Machine-learning estimates, not calculations

estimated HSE06 predicts that F on As's site next to interstitial N in zinc-blende GaAs (space group F-43m) has a binding energy of the neutral pair of 2.01 eV.